Machine-learning estimates, not calculations

silicon-I, Ge–Mn complex (Ge_Si–Mnᵢ); estimated HSE06 hybrid DFT; pairing energy for Ge_Si⁰ + Mnᵢ⁰ -> (Ge_Si–Mnᵢ)⁰ (positive if bound) 0.02 eV
alpha-gallium nitride, Ti–Y complex (Ti_Ga–Y_Ga); ML-HSE06 hybrid DFT; pairing energy for Ti_Ga⁰ + Y_Ga⁰ -> (Ti_Ga–Y_Ga)⁰ (positive if bound) 0.14 eV
hafnium oxide (HfO₂) in Pca2₁, orthorhombic, S–Sr complex (S_O–Sr_Hf); estimated HSE06 hybrid DFT (remark: shallow levels aren't counted); E(4+/2+) - E_VBM 1.58 eV
monoclinic zirconia, Hf–In complex (Hf_Zr–In_Zr); ML-HSE06 hybrid DFT (remark: shallow levels aren't counted); E(0/1−) - E_VBM 0.57 eV